Machine-learning estimates, not calculations

compound  method  remark  work of interfacial separation [J m⁻²]
cubic ThN(100) grown on cubic NaCl(100)  surrogate r²SCAN+rVV10  this method failed a lab check: work of separation  0.41
Fm-3m Ir(110) on P6/mmm YSi2(10-11)  surrogate r²SCAN+rVV10  -  4.83
orthorhombic BaPd(010) grown on rhombohedral TeO3(01-12)  surrogate r²SCAN+rVV10  this method failed a lab check: work of separation  3.39
Im-3m V(110) on R-3 CaSnF6(11-20)  surrogate r²SCAN+rVV10  this method failed a lab check: work of separation  2.67